Properties predicted by machine learning for materials that may not exist (not first-principles results)

With ML-r2SCAN+rVV10 with HSE06 band edges, we obtain for TlI(010) on top of Ag₂O(100) a ΔE_v (TlI relative to Ag₂O) of -0.2 eV.
Calculations on rhombohedral Ga₂O₃(0001) on top of Ag₃PSe₄(010) with ML-r2SCAN+rVV10 with HSE06 band edges yield a ΔE_v (Ga₂O₃ relative to Ag₃PSe₄) of -1.7 eV.
With ML-r2SCAN+rVV10 with HSE06 band edges, we obtain for triclinic HfZrO₄(101) [baddeleyite (-101)] on top of PrSF(001) (remark: 4f levels left out) a ΔE_v (HfZrO₄ relative to PrSF) of -1.3 eV.
Calculations on Fe₂O₃(0001) on top of Ca₄P₂O(001) with ML-r2SCAN+rVV10 with HSE06 band edges yield a ΔE_v (Fe₂O₃ relative to Ca₄P₂O) of -2.1 eV.
Calculations on BaHI(001) on top of tetragonal BaTiO₃(100) with ML-r2SCAN+rVV10 with HSE06 band edges yield a ΔE_v (BaHI relative to BaTiO₃) of 1.0 eV.
Calculations on AgI(110) on top of Rb₃AuO(110) with ML-r2SCAN+rVV10 with HSE06 band edges yield a ΔE_v (AgI relative to Rb₃AuO) of -1.7 eV.
With ML-r2SCAN+rVV10 with HSE06 band edges, we obtain for Ta₂O₅(100) on top of Si(100) a ΔE_v (Ta₂O₅ relative to Si) of -3.8 eV.
Calculations on BaSiN₂(010) on top of GeSe(100) with ML-r2SCAN+rVV10 with HSE06 band edges yield a ΔE_v (BaSiN₂ relative to GeSe) of 0.7 eV.
With ML-r2SCAN+rVV10 with HSE06 band edges, we obtain for CuAlS₂(110) on top of SiO₂(100) [I4̄2d], coincidence cell 2 a ΔE_v (CuAlS₂ relative to SiO₂) of 3.5 eV.
With ML-r2SCAN+rVV10 with HSE06 band edges, we obtain for P63/mmc MoS2(0001) on F-43m InP(110) a ΔE_v (MoS₂ relative to InP) of -0.1 eV.
With ML-r2SCAN+rVV10 with HSE06 band edges, we obtain for cubic C(100) on top of CuGaTe₂(110) a ΔE_v (C relative to CuGaTe₂) of -0.6 eV.
Calculations on P4/nmm BaHfN2(001) on F-43m GaAs(110), fit 2 with ML-r2SCAN+rVV10 with HSE06 band edges yield a ΔE_v (BaHfN₂ relative to GaAs) of 0.8 eV.